ML estimates for known or invented materials.

We ran ML-r²SCAN+rVV10 on the Pt(111)/Al(110) interface (remark: this method failed a lab check) and found that its interface separation energy is 4.90 J/m².